amorphous SiO2/HfO2 with an oxide layer of 50% Mg and 50% Sr, at 10.9×10¹⁴ cations/cm² | ML-DFT-r2SCAN (remark: a learned potential made the glass; this method failed a lab check; the HfO2 is largely crystalline) | V_th shift: -0.820 V